Compound  Space group  System  Method  Remark  Result
AgInZrS4  Imma  In vacancy  ML-DFT-HSE06  further charges may be stable  donor level (1+/0) above Ev 0.66 eV
film of thallium(0001) on lithiophosphate-structured lithium phosphate (110)  -  -  ML-r²SCAN+rVV10 with HSE06 band edges  -  electron barrier height 4.40 eV
BaHf2O5  C2/m  La on Hf's site  ML-DFT-HSE06  further charges may be stable  acceptor level (0/1-) above Ev 0.76 eV
LaCuMg2Se4  Cmcm  -  ML-r²SCAN+rVV10  -  low-frequency dielectric constant 19.1